Machine-learning estimates, not calculations

monoclinic Ga2O3, B on Ga's site next to Li on Ga's site | ML-estimated HSE06 (remark: shallow levels aren't counted) | 0/-1 thermodynamic level (from VBM): 1.43 eV